# Properties predicted by machine learning for real and hypothetical materials (not simulated directly)

[ML-r2SCAN with HSE06's shift] amorphous Ge67Zn26Si7 oxide (remark: a learned potential made the glass; this method failed a lab check): estimated Tauc gap = 3.93 eV